TiAl(101) on LiCl(110) (rock salt structure) / ML-r2SCAN+rVV10 with HSE06 band edges / electron barrier 3.0 eV